# Values estimated by a neural network for real and hypothetical materials (not first-principles results)

| compound | space group | method | luminous transmittance of a 10 nm thick film [%] |
|---|---|---|---|
| intermetallic Mg$_{11}$Rh$_2$ | I$\bar{4}$3m, #217 | ML-r²SCAN | 20 |